# Output of a DFT surrogate (not calculations)

[an ML model of a dielectric-dependent hybrid+SOC] β-Al₁.₂₅Ga₀.₇₅O₃/β-Ga₂O₃ heterojunction grown on β-Al₀.₇₅In₀.₂₅GaO₃(001) (remark: this method failed a lab check): conduction-band offset (β-Ga₂O₃ minus β-Al₁.₂₅Ga₀.₇₅O₃) = -1.12 eV
[an ML model of a dielectric-dependent hybrid+SOC] β-Al₁.₂₅In₀.₅Ga₀.₂₅O₃/β-Al₀.₇₅In₀.₅Ga₀.₇₅O₃ heterojunction grown on β-Ga₂O₃(001) (remark: this method failed a lab check): conduction-band offset (β-Al₀.₇₅In₀.₅Ga₀.₇₅O₃ minus β-Al₁.₂₅In₀.₅Ga₀.₂₅O₃) = -0.39 eV
[an ML model of a dielectric-dependent hybrid+SOC] β-Al₀.₇₅Ga₁.₂₅O₃/β-In₀.₂₅Ga₁.₇₅O₃ heterojunction grown on β-Al₁.₂₅Ga₀.₇₅O₃(2̄01) (remark: this method failed a lab check): conduction-band offset (β-In₀.₂₅Ga₁.₇₅O₃ minus β-Al₀.₇₅Ga₁.₂₅O₃) = -0.77 eV
[an ML model of a dielectric-dependent hybrid+SOC] Sr₀.₅Ca₀.₅TiO₃/sodium niobate heterojunction grown on Ba₀.₅Sr₀.₅HfO₃(001) (remark: this method failed a lab check): conduction-band offset (NaNbO₃ minus Sr₀.₅Ca₀.₅TiO₃) = -0.46 eV
[an ML model of a dielectric-dependent hybrid+SOC] Sr₀.₅Ca₀.₅SnO₃/KTa₀.₅Sb₀.₅O₃ heterojunction grown on SrHf₀.₇₅Ti₀.₂₅O₃(001) (remark: this method failed a lab check): conduction-band offset (KTa₀.₅Sb₀.₅O₃ minus Sr₀.₅Ca₀.₅SnO₃) = 0.54 eV
[an ML model of a dielectric-dependent hybrid+SOC] β-AlGaO₃/β-Al₁.₅In₀.₅O₃ heterojunction grown on β-Ga₂O₃(001) (remark: this method failed a lab check): conduction-band offset (β-Al₁.₅In₀.₅O₃ minus β-AlGaO₃) = -0.08 eV
[an ML model of a dielectric-dependent hybrid+SOC] La₀.₅Bi₀.₅Al₀.₅Sc₀.₅O₃/SrZr₀.₅Hf₀.₅O₃ heterojunction grown on SrTiO₃(001) (remark: this method failed a lab check): conduction-band offset (SrZr₀.₅Hf₀.₅O₃ minus La₀.₅Bi₀.₅Al₀.₅Sc₀.₅O₃) = 1.23 eV
[an ML model of a dielectric-dependent hybrid+SOC] β-Al₁.₂₅Ga₀.₇₅O₃/β-Al₀.₇₅In₀.₅Ga₀.₇₅O₃ heterojunction grown on β-In₀.₂₅Ga₁.₇₅O₃(2̄01) (remark: this method failed a lab check): conduction-band offset (β-Al₀.₇₅In₀.₅Ga₀.₇₅O₃ minus β-Al₁.₂₅Ga₀.₇₅O₃) = -0.70 eV
[an ML model of a dielectric-dependent hybrid+SOC] Sr₀.₅Ca₀.₅Zr₀.₇₅Hf₀.₂₅O₃/barium titanate heterojunction grown on SrTiO₃(001) (remark: this method failed a lab check): conduction-band offset (BaTiO₃ minus Sr₀.₅Ca₀.₅Zr₀.₇₅Hf₀.₂₅O₃) = -2.08 eV
[an ML model of a dielectric-dependent hybrid+SOC] potassium tantalate/Ba₀.₅Pb₀.₅SnO₃ heterojunction grown on BaSn₀.₅Ti₀.₅O₃(001) (remark: this method failed a lab check): conduction-band offset (Ba₀.₅Pb₀.₅SnO₃ minus KTaO₃) = -0.51 eV
[an ML model of a dielectric-dependent hybrid+SOC] lanthanum scandate/strontium stannate heterojunction grown on Ba₀.₅Sr₀.₅TiO₃(001) (remark: this method failed a lab check): conduction-band offset (SrSnO₃ minus LaScO₃) = -2.46 eV
[an ML model of a dielectric-dependent hybrid+SOC] Na₀.₅Ag₀.₅TaO₃/lead titanate heterojunction grown on CaZr₀.₅Ge₀.₅O₃(001) (remark: this method failed a lab check): conduction-band offset (PbTiO₃ minus Na₀.₅Ag₀.₅TaO₃) = -0.36 eV
[an ML model of a dielectric-dependent hybrid+SOC] PbTiO3/PbZr0.25Ti0.75O3 on AgTa0.75Nb0.25O3(001) (remark: this method failed a lab check): conduction-band offset (PbZr₀.₂₅Ti₀.₇₅O₃ minus PbTiO₃) = -0.01 eV
[an ML model of a dielectric-dependent hybrid+SOC] NaSbO3/Ba0.5Sr0.5Sn0.25Ti0.75O3 on BiScO3(001) (remark: this method failed a lab check): conduction-band offset (Ba₀.₅Sr₀.₅Sn₀.₂₅Ti₀.₇₅O₃ minus NaSbO₃) = 1.35 eV
[an ML model of a dielectric-dependent hybrid+SOC] SrZr₀.₂₅Hf₀.₇₅O₃/silver tantalate heterojunction grown on La₀.₅Bi₀.₅Al₀.₂₅Sc₀.₇₅O₃(001) (remark: this method failed a lab check): conduction-band offset (AgTaO₃ minus SrZr₀.₂₅Hf₀.₇₅O₃) = -1.94 eV
[an ML model of a dielectric-dependent hybrid+SOC] Ba₀.₅Sr₀.₅HfO₃/K₀.₅Ag₀.₅TaO₃ heterojunction grown on La₀.₅Bi₀.₅In₀.₅Y₀.₅O₃(001) (remark: this method failed a lab check): conduction-band offset (K₀.₅Ag₀.₅TaO₃ minus Ba₀.₅Sr₀.₅HfO₃) = -1.96 eV
[an ML model of a dielectric-dependent hybrid+SOC] β-In₀.₂₅Ga₁.₇₅O₃/β-Al₁.₂₅Ga₀.₇₅O₃ heterojunction grown on β-AlGaO₃(010) (remark: this method failed a lab check): conduction-band offset (β-Al₁.₂₅Ga₀.₇₅O₃ minus β-In₀.₂₅Ga₁.₇₅O₃) = 1.68 eV
[an ML model of a dielectric-dependent hybrid+SOC] β-In₀.₅Ga₁.₅O₃/β-Ga₂O₃ heterojunction grown on β-Ga₂O₃(001) (remark: this method failed a lab check): conduction-band offset (β-Ga₂O₃ minus β-In₀.₅Ga₁.₅O₃) = 0.34 eV
[an ML model of a dielectric-dependent hybrid+SOC] β-Al₀.₇₅In₀.₅Ga₀.₇₅O₃/β-Al₁.₂₅Ga₀.₇₅O₃ heterojunction grown on β-Al₀.₅Ga₁.₅O₃(010) (remark: this method failed a lab check): conduction-band offset (β-Al₁.₂₅Ga₀.₇₅O₃ minus β-Al₀.₇₅In₀.₅Ga₀.₇₅O₃) = 1.45 eV
[an ML model of a dielectric-dependent hybrid+SOC] La0.5Bi0.5Al0.75Sc0.25O3/BiAlO3 on SrTiO3(001) (remark: this method failed a lab check): conduction-band offset (BiAlO₃ minus La₀.₅Bi₀.₅Al₀.₇₅Sc₀.₂₅O₃) = -1.06 eV
[an ML model of a dielectric-dependent hybrid+SOC] AgTa₀.₇₅Nb₀.₂₅O₃/SrHf₀.₂₅Ti₀.₇₅O₃ heterojunction grown on SrTiO₃(001) (remark: this method failed a lab check): conduction-band offset (SrHf₀.₂₅Ti₀.₇₅O₃ minus AgTa₀.₇₅Nb₀.₂₅O₃) = 0.18 eV
[an ML model of a dielectric-dependent hybrid+SOC] β-Al0.75In0.5Ga0.75O3/β-Al0.5Ga1.5O3 on β-Al0.5In0.5GaO3(001) (remark: this method failed a lab check): conduction-band offset (β-Al₀.₅Ga₁.₅O₃ minus β-Al₀.₇₅In₀.₅Ga₀.₇₅O₃) = 0.17 eV
[an ML model of a dielectric-dependent hybrid+SOC] BaZr0.75Ti0.25O3/SrSnO3 on LaScO3(001) (remark: this method failed a lab check): conduction-band offset (SrSnO₃ minus BaZr₀.₇₅Ti₀.₂₅O₃) = -0.54 eV
[an ML model of a dielectric-dependent hybrid+SOC] β-Al₀.₇₅In₀.₅Ga₀.₇₅O₃/β-Al₁.₅In₀.₂₅Ga₀.₂₅O₃ heterojunction grown on β-Al₀.₂₅Ga₁.₇₅O₃(010) (remark: this method failed a lab check): conduction-band offset (β-Al₁.₅In₀.₂₅Ga₀.₂₅O₃ minus β-Al₀.₇₅In₀.₅Ga₀.₇₅O₃) = 1.07 eV
[an ML model of a dielectric-dependent hybrid+SOC] β-Ga2O3/β-Al1.5Ga0.5O3 on β-Al0.5In0.5GaO3(001) (remark: this method failed a lab check): conduction-band offset (β-Al₁.₅Ga₀.₅O₃ minus β-Ga₂O₃) = 1.21 eV
[an ML model of a dielectric-dependent hybrid+SOC] Ba₀.₅Pb₀.₅TiO₃/SrTi₀.₇₅Ge₀.₂₅O₃ heterojunction grown on SrTiO₃(001) (remark: this method failed a lab check): conduction-band offset (SrTi₀.₇₅Ge₀.₂₅O₃ minus Ba₀.₅Pb₀.₅TiO₃) = 0.25 eV
[an ML model of a dielectric-dependent hybrid+SOC] SrHf0.5Ti0.5O3/LaLu0.75Y0.25O3 on BiInO3(001) (remark: this method failed a lab check): conduction-band offset (LaLu₀.₇₅Y₀.₂₅O₃ minus SrHf₀.₅Ti₀.₅O₃) = 2.42 eV
[an ML model of a dielectric-dependent hybrid+SOC] K₀.₅Ag₀.₅SbO₃/sodium tantalate heterojunction grown on KTaO₃(001) (remark: this method failed a lab check): conduction-band offset (NaTaO₃ minus K₀.₅Ag₀.₅SbO₃) = 2.43 eV
[an ML model of a dielectric-dependent hybrid+SOC] YGa0.25Lu0.75O3/SrTiO3 on LaAl0.25Sc0.75O3(001) (remark: this method failed a lab check): conduction-band offset (SrTiO₃ minus YGa₀.₂₅Lu₀.₇₅O₃) = -2.59 eV
[an ML model of a dielectric-dependent hybrid+SOC] β-Al₁.₂₅In₀.₂₅Ga₀.₅O₃/β-Al₁.₂₅In₀.₅Ga₀.₂₅O₃ heterojunction grown on β-Ga₂O₃(2̄01) (remark: this method failed a lab check): conduction-band offset (β-Al₁.₂₅In₀.₅Ga₀.₂₅O₃ minus β-Al₁.₂₅In₀.₂₅Ga₀.₅O₃) = -0.13 eV
[an ML model of a dielectric-dependent hybrid+SOC] β-Al₁.₂₅In₀.₂₅Ga₀.₅O₃/β-Al₀.₂₅Ga₁.₇₅O₃ heterojunction grown on β-Al₀.₂₅Ga₁.₇₅O₃(001) (remark: this method failed a lab check): conduction-band offset (β-Al₀.₂₅Ga₁.₇₅O₃ minus β-Al₁.₂₅In₀.₂₅Ga₀.₅O₃) = -0.46 eV
[an ML model of a dielectric-dependent hybrid+SOC] bismuth scandate/SrSn₀.₅Ti₀.₅O₃ heterojunction grown on BaSnO₃(001) (remark: this method failed a lab check): conduction-band offset (SrSn₀.₅Ti₀.₅O₃ minus BiScO₃) = 0.56 eV